Estimates, from a fitted model

# ML-estimated phonon thermal conductivity [W/(m K)]; ML-estimated shear modulus [gigapascals]
Os4CeGe12: 2.72, 77
IrCuTe2: 4.60, 25.4
GaSbS3: 1.57, 16.0
Ca3As4In2: 1.46, 29.6
ZnTiNi2As2: 3.78, 53
CdGaLiSe3: 3.68, 17.5
Pb0.35Ge0.65S: 1.00, 18.6
Li2ZnGeTe4: 2.15, 11.5
Li0.2K0.8NdSe2: 1.84, 22.1
Os0.9Co0.1As2: 9.8, 110
Bi2Be2Sr: 6.0, 29.0
GdOSn (space group No. 216): 4.26, 34.8
Dy6NiTe2: 2.64, 26.5
Nd0.9Fe4Sb11.9As0.1 (space group No. 204): 1.23, 57
ScRuSn: 5.7, 65
Ge0.99Ti0.02Te0.94S0.06: 1.33, 20.1